Calculated results with some random noise added

polar orthorhombic HfO2 [Pca21], Zr–F defect pair (Zr_Hf–F_O)
functional: approximate HSE06
ε(+/0) − E_v: 5.65 eV

diamond cubic Si [Fd-3m], Bi on Si's site next to interstitial C
functional: approximate HSE06
remark: the host may rearrange around Bi_Si–C_i(0); the host may rearrange around Bi_Si–C_i(-1)
acceptor ionization energy (0/-): 0.97 eV

β-Si3N4, H–Si defect pair (H_i–Si_N)
functional: approximate HSE06
ε(0/2-) − E_v: 4.11 eV

diamond (C), Sn–Mg defect pair (Sn_C–Mg_C)
functional: approximate HSE06
ε(-/2-) − E_v: 4.81 eV

β-Ga2O3 [C2/m], Cl on O's site next to Ti on Ga's site
functional: approximate HSE06
ε(2+/+) − E_v: 2.72 eV

bixbyite In2O3 [Ia-3], interstitial O next to interstitial O
functional: approximate HSE06
ε(2+/+) − E_v: 0.74 eV

monoclinic ZrO2 [P21/c], Ta–La defect pair (Ta_Zr–La_Zr)
functional: approximate HSE06
acceptor ionization energy (0/-): 4.17 eV

ordered Hf0.5Zr0.5O2 [Pc], Ta dopant on a Hf site (Ta_Hf), atomically ordered alloy
functional: approximate HSE06
acceptor ionization energy (0/-): 4.66 eV

cubic BN, H in an interstitial position (H_i)
functional: approximate HSE06
acceptor ionization energy (0/-): 4.26 eV

InGaZnO4 [P2/m], N–Mg defect pair (N_O–Mg_Zn), atomically ordered alloy
functional: approximate HSE06
acceptor ionization energy (0/-): 1.67 eV

rutile GeO2 [P42/mnm], Al on Ge's site next to Si on Ge's site
functional: approximate HSE06
acceptor ionization energy (0/-): 0.81 eV

2H-WS2 [P63/mmc], N dopant on a S site (N_S)
functional: approximate HSE06
acceptor ionization energy (0/-): 0.1 eV

diamond-cubic Ge [Fd-3m], Ga–Ga defect pair (Ga_Ge–Ga_Ge)
functional: approximate HSE06
remark: Ga_Ge–Ga_Ge(0) may not be converged; Ga_Ge–Ga_Ge(-1) may not be converged
acceptor ionization energy (0/-): 0.14 eV

MgO [Fm-3m], vacancy–Li defect pair (Vac_Mg–Li_Mg)
functional: approximate HSE06
ε(-/2-) − E_v: 1.1 eV

molybdenite (MoS2) [P63/mmc], O–F defect pair (O_S–F_S)
functional: approximate HSE06
ε(+/0) − E_v: 0.6 eV

alpha-GaN, F in an interstitial position (F_i)
functional: approximate HSE06
remark: F_i can rearrange into a lower defect
ε(+/-) − E_v: 1.1 eV